Q: What does ML-r2SCAN+rVV10 give for Cu2CdSnTe4(101) [I-42m] with a WN(0001) [P-6m2] overlayer (remark: this method failed a lab check)?
A: The work of separation is 2.8 J/m².

Q: What does ML-r2SCAN+D3 give for amorphous germanium-silicon-arsenic-tellurium (8 at.% Ge, 23 at.% Si, 4 at.% As and 65 at.% Te) (remark: a learned potential made the glass)?
A: The predicted gap without tail states is 1.2 eV.

Task: estimate the ML model of the study of adsorption in HSE06 (starting from r2SCAN+rVV10's structures) result for the (11-20) surface of LaGaO3 in R3m.
Answer: adsorption energy of S by HSE06 0.5 eV

Task: estimate the ML-r2SCAN+rVV10 result for BaSrTe4 in P4/nbm (remark: without LO-TO splitting).
Answer: highest zone-center phonon frequency 179 cm⁻¹

Q: What does ML-r2SCAN+rVV10 give for Rb2YLaS4 in P2/m?
A: The hole mass is 1.1 m_e.

Task: estimate the ML-DFT (r2SCAN) result for Na9Al14Tl3Pd in Cm.
Answer: plasma frequency 2.0 eV

Task: estimate the ML-r2SCAN+rVV10 with HSE06 band edges result for a film of MgBr2(0001) [P-3m1] on CdSe(0001)B [P6_3mc] [4H polytype], coincidence cell 2.
Answer: valence offset (film less substrate) -2.4 eV

Q: What does ML-DFT (r2SCAN) give for C8H12N6O3 in P-1?
A: The electronic permittivity is 2.8.